Neural-network predictions for materials that may not exist (not calculations).

ML-r2SCAN+rVV10 run on Nb2O14S3 (Pna21) finished: crystallographic density D_x = 3.2 g/cc
ML-HSE06 hybrid DFT run on Mn16O48Pb15Te (C2) finished: crystallographic density D_x = 7.9 g/cc
ML-r2SCAN meta-GGA run on ruthenium osmium silicide (RuOsSi4) (Cmce) finished: crystallographic density D_x = 7.9 g/cc
ML-r2SCAN meta-GGA run on niobium technetium oxide (Nb11Tc7O52) (P1) finished: crystallographic density D_x = 4.1 g/cc
ML-r2SCAN meta-GGA run on Cd2F2S (I4/mmm) finished: crystallographic density D_x = 5.9 g/cc
ML-r2SCAN meta-GGA run on intermetallic CuAg2Pd5 (Pbam) finished: crystallographic density D_x = 11 g/cc
ML-r2SCAN+rVV10 run on Rb2AmTlS3 (P21/m) finished: crystallographic density D_x = 5.4 g/cc
ML-r2SCAN+rVV10 run on Cl6Cu2Se (R-3) finished: crystallographic density D_x = 3.5 g/cc
ML-r2SCAN meta-GGA run on Au4IrP5 (P4/mmm) finished: crystallographic density D_x = 11 g/cc
ML-r2SCAN meta-GGA run on lithium ruthenium niobium oxide (Li2RuNbO6) (P21/c) finished: crystallographic density D_x = 5.0 g/cc
ML-r2SCAN+rVV10 run on AcAlCl2F2I2 (P21/m) finished: crystallographic density D_x = 4.4 g/cc
ML-r2SCAN+U run on Cu6GaIn3Lu2O12 (P-31m) finished: crystallographic density D_x = 6.8 g/cc
ML-r2SCAN+rVV10 run on rubidium tin platinum sulfide (Rb4SnPtS13) (R-3m) finished: crystallographic density D_x = 3.5 g/cc
ML-r2SCAN meta-GGA run on yttrium tantalum nitride (Y4TaN5) (I4/m) finished: crystallographic density D_x = 7.4 g/cc
ML-HSE06 hybrid DFT run on B3Be3MgO18P3Ti (P-6c2) finished: crystallographic density D_x = 2.8 g/cc
ML-r2SCAN meta-GGA run on intermetallic La4Mg13Al12 (I-43m) finished: crystallographic density D_x = 3.1 g/cc